{"formula": "PtAl2 contact to Si(100), with interfacial Pt", "xc": "ML-DFT (r2SCAN)", "interface energy [J/m²]": 0.60}
{"formula": "VNi2 on GaP(110)", "xc": "ML-DFT (r2SCAN)", "interface energy [J/m²]": 0.63}
{"formula": "Nb6C5 contact to SiGe(100)", "xc": "ML-DFT (r2SCAN)", "interface energy [J/m²]": 1.23}
{"formula": "Sr contact to diamond(111)", "xc": "ML-DFT (r2SCAN)", "interface energy [J/m²]": 3.20}
{"formula": "Ni2B contact to CdZnTe2(110)", "xc": "ML-DFT (r2SCAN)", "interface energy [J/m²]": 1.39}
{"formula": "ScAu contact to CdZnTe2(001)", "xc": "ML-DFT (r2SCAN)", "interface energy [J/m²]": -0.02}
{"formula": "HfGe contact to N-terminated diamond(100)", "xc": "ML-DFT (r2SCAN)", "interface energy [J/m²]": 1.68}
{"formula": "ZrCu5 contact to ZnS(001)", "xc": "ML-DFT (r2SCAN)", "interface energy [J/m²]": 0.19}
{"formula": "V5Si3 contact to H-terminated diamond(110)", "xc": "ML-DFT (r2SCAN)", "interface energy [J/m²]": 1.68}
{"formula": "Rh2Si contact to AlGaAs2(110)", "xc": "ML-DFT (r2SCAN)", "interface energy [J/m²]": 0.85}
{"formula": "GdSi on 4H-SiC(0001)", "xc": "ML-DFT (r2SCAN)", "interface energy [J/m²]": 1.94}
{"formula": "Hf2Au contact to Cd2SeTe(001)", "xc": "ML-DFT (r2SCAN)", "interface energy [J/m²]": 0.11}